Estimates, from a fitted model

# ML-estimated lattice constant c [Å]; ML-estimated thermal conductivity [W/(cm K)]; ML-estimated Debye temperature Θ_D [kelvin]; ML-estimated coefficient of linear thermal expansion [10⁻⁶/K]
NbRu2 [P63/mmc]: 7.80 0.189 367 7.7
Zr2Fe2Sn [P4/mbm]: 4.594 0.063 357 10.8
Hg<sub>0.68</sub>Zn<sub>0.32</sub>PbF<sub>6</sub> [#148]: 14.35 0.0143 190 21.0
MnGa<sub>2</sub>Mo<sub>2</sub>Os<sub>5</sub> [#127]: 4.565 0.127 347 7.9
PdAlTm [P-62m]: 4.155 0.189 242 12.8
K<sub>5</sub>CrP<sub>2</sub>O<sub>8</sub>F<sub>2</sub> [#143]: 7.40 0.0133 380 22.4
NaAlH<sub>8</sub>N<sub>4</sub> [#85]: 7.13 0.0231 447 20.8
Mo<sub>5</sub>P<sub>1.9</sub>B<sub>1.1</sub> [#140]: 6.28 0.182 496 7.5
MnH8O2F6 [P-3m1]: 7.18 0.0192 358 24.9
Fe<sub>0.01</sub>Cr<sub>1.99</sub>O<sub>3</sub> [#167]: 15.06 0.140 714 7.2
CuSb(PSe<sub>3</sub>)<sub>2</sub> [#163]: 20.25 0.0147 175 15.3
CeGaRh [#189]: 4.410 0.0469 208 12.4
InScO3 [P63/mmc]: 13.72 0.151 514 7.0
K3ZrF7 [P4/mbm]: 6.24 0.0111 306 28.6
LaSi<sub>2</sub>Sb<sub>2</sub> [#129]: 10.57 0.144 277 11.5
Cs4In2Rh7 [R-3m]: 15.64 0.099 139 20.2
NdSmSc [P4/nmm]: 15.40 0.083 188 12.2
CeCr<sub>2</sub>Ge<sub>2</sub>C [#123]: 5.68 0.074 400 11.5
Sr<sub>7</sub>H<sub>12</sub>Br<sub>2</sub> [#174]: 5.95 0.0212 324 20.7
CaSr<sub>2</sub>N<sub>2</sub> [#164]: 7.87 0.0245 317 14.7
Se<sub>0.99</sub>S<sub>0.01</sub> [#148]: 6.14 0.0118 148 33.8
SnPbF<sub>6</sub> [#148]: 9.95 0.0117 228 22.0
Ge<sub>2</sub>OSe [#160]: 12.28 0.0180 212 14.4
Cd2InAgSe4 [I-42m]: 11.05 0.0161 176 4.2